Surrogate-model predictions

monoclinic HfO2, interstitial Cu atom paired with Cd occupying one Hf site at nearest-neighbour distance by estimated HSE06 -> binding energy (positive if they attract) (Cd_Hf(-2) + Cu_i(+2) → Cd_Hf–Cu_i(0)) 1.6 eV
wurtzite GaN, C on Ga's site next to Y on Ga's site by estimated HSE06 -> binding energy (positive if they attract) (C_Ga(+2) + Y_Ga(0) → C_Ga–Y_Ga(+2)) 0.79 eV